Sr₄Sn₄Te₄Se₃S (space group P4mm) was studied in ML-HSE06 with spin-orbit coupling where it matters, averaged at 300 K, over all directions, where its average hole effective mass (HSE06) equals 0.120 m₀.
Within ML-HSE06 with spin-orbit coupling where it matters, averaged at 300 K, over all directions, LiMn₂SbSe₄ (space group I4cm) (carriers: holes) is found to have an average hole effective mass (HSE06) of 0.39 m₀.
FeAs₃Ru₂Se₃ (space group P2₁/c) was studied in ML-r2SCAN, where its valence-band hole effective mass equals 1.54 m₀.
Rb₃LaSc₂S₆ (space group C2/m) was studied in ML-r²SCAN+rVV10, where its valence-band hole effective mass equals 0.99 m₀.
Within ML-r²SCAN+rVV10, Sr₂Y₂AlIn₂Cu₅Te₁₂ (space group P2₁) is found to have a valence-band hole effective mass of 0.78 m₀.
Within ML-r²SCAN+rVV10, Sr₁₀Ca₅As₉F₃ (space group P6₃/mcm) is found to have a valence-band hole effective mass of 0.43 m₀.
Within ML-r²SCAN+rVV10, Na₃Sr₃MgP₅ (space group Pnma) is found to have a valence-band hole effective mass of 0.79 m₀.
Within ML-r²SCAN+rVV10, KAg₂BrF₂ (space group P2₁/m) is found to have a valence-band hole effective mass of 2.65 m₀.
Within ML-r2SCAN, P2HN3 (space group C2/m) is found to have a valence-band hole effective mass of 1.91 m₀.
Sr₂CaF₆ (space group I4̄2m) was studied in ML-r²SCAN+rVV10, where its valence-band hole effective mass equals 5.2 m₀.
Within ML-r2SCAN, HfO(SeO₃) (space group Pnma) is found to have a valence-band hole effective mass of 2.36 m₀.
Within ML-r²SCAN+rVV10, KYZnSe3 (space group Cmcm) is found to have a valence-band hole effective mass of 0.69 m₀.
Within an ML model of a calculation of effective masses (r²SCAN on HSE06's structure, without spin-orbit coupling), Ca₄B₆O₁₃ (space group I4̄3m) is found to have an average hole effective mass of 8.4 m₀.
Within ML-r2SCAN, bismuth orthoborate (BiBO₃) (space group P2₁/c) is found to have a valence-band hole effective mass of 1.64 m₀.
Within ML-r²SCAN+rVV10, SrLaAgTeS₂ (space group Cmcm) is found to have a valence-band hole effective mass of 0.78 m₀.
ZnHg₂Bi₆Se₆S₆ (space group R3̄m) was studied in ML-r2SCAN, where its valence-band hole effective mass equals 0.70 m₀.